Estimates, from a fitted model

For each compound: ML-estimated band gap [eV]; ML-estimated bulk modulus [GPa]
La₀.₁₈Ga₀.₈₂As 0.9 72
Mn₀.₁Mo₀.₉O₂ 1.1 208
K₄MgSi₂S₆ 3.7 26.2
NaBTe2 (I4/mcm) 1.8 22.5
Cs₃NaNbSbSe₆ 1.7 17.3
CuNaSe₄ 1.3 27.3
CuSnIr₀.₉Dy₀.₁S₄ 1.0 93
Sn₀.₃₇Pb₀.₆₃Se 0.08 51
Ti₃Al₂CdTe₄S₆ 0.65 33.7
K₂PdSe₉.₆Te₀.₄ 1.5 18.8
In₂Ga₅Sb₇ 0.49 53
SrCoSO 1.4 69
Hf₄MgZnO₁₀ 5.6 177
FeSiS 0.56 138
Bi₀.₉B₂.₁PO₆ (C2, no. 5) 4.1 48.7
LiNiSb3O6 2.8 55